Within ML-HSE06 with spin–orbit coupling, the interface of AlAs0.0625Sb0.9375 with Si0.3125Ge0.5625Sn0.125 grown on Si0.6875Ge0.3125(001) (remark: this method failed a lab check) is found to have a hole barrier from the first layer into the second layer of -0.01 eV.
the interface of InP with Al0.0625Ga0.9375P grown on GaAs(001) was studied in ML-HSE06 with spin–orbit coupling (remark: this method failed a lab check), where its hole barrier from the first layer into the second layer equals 0.04 eV.
Within ML-HSE06 with spin–orbit coupling, the interface of GaSb with In0.1875Al0.8125As0.5625Sb0.4375 grown on Si0.25Ge0.75(001) (remark: this method failed a lab check) is found to have a hole barrier from the first layer into the second layer of 0.87 eV.
AlAs0.4375P0.5625/GaAs0.75Sb0.25 on GaAs(001) was studied in ML-HSE06 with spin–orbit coupling (remark: this method failed a lab check), where its hole barrier from the first layer into the second layer equals -1.17 eV.
the interface of In0.375Ga0.625As with In0.375Ga0.625As0.9375P0.0625 grown on GaAs(110) was studied in ML-HSE06 with spin–orbit coupling (remark: this method failed a lab check), where its hole barrier from the first layer into the second layer equals 0.03 eV.
Within ML-HSE06 with spin–orbit coupling, MgS0.3125Se0.6875/InAs0.3125P0.6875 on In0.25Ga0.75As(001) (remark: this method failed a lab check) is found to have a hole barrier from the first layer into the second layer of -1.73 eV.
Within ML-HSE06 with spin–orbit coupling, the interface of GaAs0.5Sb0.5 with In0.4375Al0.1875Ga0.375As0.875P0.125 grown on InP(001) (remark: this method failed a lab check) is found to have a hole barrier from the first layer into the second layer of 0.49 eV.
Within ML-HSE06 with spin–orbit coupling, the interface of Zn0.25Cd0.75S0.875Se0.125 with Al0.3125Ga0.6875As0.375Sb0.625 grown on Hg0.3125Cd0.6875S(001) (remark: this method failed a lab check) is found to have a hole barrier from the first layer into the second layer of -1.66 eV.
Within ML-HSE06 with spin–orbit coupling, In0.125Al0.6875Ga0.1875N/InN on Al0.6875Ga0.3125N(0001) (remark: this method failed a lab check) is found to have a hole barrier from the first layer into the second layer of -1.17 eV.
Within ML-HSE06 with spin–orbit coupling, the interface of AlAs0.1875P0.8125 with InP grown on In0.25Al0.75As(001) (remark: this method failed a lab check) is found to have a hole barrier from the first layer into the second layer of -0.28 eV.
the interface of In0.1875Ga0.8125As0.75P0.25 with GaAs0.875P0.125 grown on Ge(110) was studied in ML-HSE06 with spin–orbit coupling (remark: this method failed a lab check), where its hole barrier from the first layer into the second layer equals -0.01 eV.
the interface of Zn0.1875Cd0.8125Se with InAs0.9375Sb0.0625 grown on GaSb(001) was studied in ML-HSE06 with spin–orbit coupling (remark: this method failed a lab check), where its hole barrier from the first layer into the second layer equals -0.82 eV.
Within ML-HSE06 with spin–orbit coupling, the interface of In0.3125Ga0.6875Sb with In0.25Ga0.75Sb grown on InP(110) (remark: this method failed a lab check) is found to have a hole barrier from the first layer into the second layer of 0.03 eV.
Within ML-HSE06 with spin–orbit coupling, the interface of Al0.1875Ga0.8125P0.6875Sb0.3125 with In0.5Ga0.5As0.875P0.125 grown on Ge(110) (remark: this method failed a lab check) is found to have a hole barrier from the first layer into the second layer of -0.08 eV.
Within ML-HSE06 with spin–orbit coupling, the interface of Si0.3125Ge0.6875 with Si0.625Ge0.375 grown on Ge(001) (remark: this method failed a lab check) is found to have a hole barrier from the first layer into the second layer of 0.16 eV.
GaAs0.875Sb0.125/In0.875Al0.125As on In0.75Al0.25As(001) was studied in ML-HSE06 with spin–orbit coupling (remark: this method failed a lab check), where its hole barrier from the first layer into the second layer equals 0.35 eV.
Al0.875Ga0.125P0.5625Sb0.4375/MgS0.875Te0.125 on Ge(001) was studied in ML-HSE06 with spin–orbit coupling (remark: this method failed a lab check), where its hole barrier from the first layer into the second layer equals 1.76 eV.
GaP0.6875Sb0.3125/In0.875Ga0.125As0.5P0.5 on InP(110) was studied in ML-HSE06 with spin–orbit coupling (remark: this method failed a lab check), where its hole barrier from the first layer into the second layer equals 0.41 eV.
Within ML-HSE06 with spin–orbit coupling, Al0.1875Ga0.8125As/In0.0625Al0.875Ga0.0625As on GaAs(001) (remark: this method failed a lab check) is found to have a hole barrier from the first layer into the second layer of 0.36 eV.
the interface of Hg0.5Zn0.3125Mg0.1875S with CdSe grown on GaAs(001) was studied in ML-HSE06 with spin–orbit coupling (remark: this method failed a lab check), where its hole barrier from the first layer into the second layer equals -0.57 eV.
the interface of Zn0.4375Cd0.5625Se with Cd0.3125Mg0.6875S grown on Zn0.375Cd0.625Se(001) was studied in ML-HSE06 with spin–orbit coupling (remark: this method failed a lab check), where its hole barrier from the first layer into the second layer equals 0.97 eV.
Within ML-HSE06 with spin–orbit coupling, InP/GaAs0.75Sb0.25 on In0.5Al0.5P(001) (remark: this method failed a lab check) is found to have a hole barrier from the first layer into the second layer of -0.66 eV.
the interface of AlAs0.3125P0.6875 with Al0.9375Ga0.0625As0.75Sb0.25 grown on AlP(110) was studied in ML-HSE06 with spin–orbit coupling (remark: this method failed a lab check), where its hole barrier from the first layer into the second layer equals -1.06 eV.
the interface of InAs with AlAs0.0625Sb0.9375 grown on Ga0.625Al0.375Sb(001) was studied in ML-HSE06 with spin–orbit coupling (remark: this method failed a lab check), where its hole barrier from the first layer into the second layer equals -0.13 eV.